Surrogate-model predictions

cubic Rh (100) on a tetragonal Ti$_2$N (210) substrate by ML-estimated r2SCAN+rVV10 -> work of separation per unit area 5.27 J/m²